Values estimated by a neural network for known or invented materials (not calculations):

With ML-r2SCAN+rVV10, we obtain for 66.7SnO2·11.1Ga2O3·22.2ZnO glass (remark: a learned potential made the glass) a ΔEf of -1.77 eV/atom.

Calculations on Ga60As18Te22 glass with ML-r2SCAN+rVV10 (remark: a learned potential made the glass) yield a ΔEf of -0.12 eV/atom.

With ML-r2SCAN+rVV10, we obtain for amorphous Al85C15 at 2.249 g/cm³ (remark: a learned potential made the glass) a ΔEf of 0.20 eV/atom.

Calculations on amorphous Mg59Mo25Si16 oxynitride with 45% N with ML-r2SCAN+rVV10 (remark: a learned potential made the glass) yield a ΔEf of -1.99 eV/atom.

With ML-r2SCAN, we obtain for Co48Fe18Ti10P24 glass (remark: a learned potential made the glass) a ΔEf of -0.31 eV/atom.

Calculations on Co5Si43N52 glass (2.501 g/cm3) with ML-r2SCAN+rVV10 (remark: a learned potential made the glass) yield a ΔEf of -0.90 eV/atom.

With ML-r2SCAN+rVV10, we obtain for 72.6SrO·14.6Al2O3·12.7Ga2O3 glass (remark: a learned potential made the glass) a ΔEf of -2.96 eV/atom.

With ML-r2SCAN+rVV10, we obtain for amorphous Ge53As15Sb9S23 (remark: a learned potential made the glass) a ΔEf of 0.01 eV/atom.

Calculations on Ge10Si26Sb56Te8 glass with ML-r2SCAN+rVV10 (remark: a learned potential made the glass) yield a ΔEf of 0.15 eV/atom.

Calculations on Ge29Sb16Se55 glass with ML-r2SCAN+rVV10 (remark: a learned potential made the glass) yield a ΔEf of -0.15 eV/atom.

Calculations on Ni58Zr10Si32 glass with ML-r2SCAN (remark: a learned potential made the glass) yield a ΔEf of -0.51 eV/atom.

With ML-r2SCAN+rVV10, we obtain for Al6Sb3Te91 glass (remark: a learned potential made the glass) a ΔEf of 0.05 eV/atom.